Learned estimates of DFT results for real and hypothetical materials

[ML-r2SCAN and r2SCAN+rVV10] Sr4SbAsO (I4mm): electronic permittivity = 6.87
[ML-r2SCAN with hybrid band edges] amorphous Si0.6B0.4N1.2 on 4H-SiC (remark: a learned potential made the glass; this method failed a lab check): electron barrier = 1.69 eV
[ML-DFT-r2SCAN] amorphous In95Ni5 oxide (remark: a learned potential made the glass): static dielectric constant = 16.0
[ML-r2SCAN+D3] a-Sb49Se51 (remark: a learned potential made the glass): formation energy = -0.15 eV/atom
[an ML model of a dielectric-dependent hybrid + SOC] BaZrO3/KTa0.5Sb0.5O3 heterojunction on a (001) BaZr0.75Sn0.25O3 substrate (remark: this method failed a lab check): hole barrier from the first layer into the second = -0.08 eV
[ML-DFT-HSE06] Be2CdIn8S16Zn (P-1, #2): predicted band gap = 2.03 eV
[ML-DFT-r2SCAN] ordered Mg0.5Cd0.5As2 (P2_1/c, #14): bulk modulus = 49.1 GPa
[ML-r2SCAN+rVV10] Hf2InLi5Te7 (P-1, #2): energy of formation = -0.98 eV/atom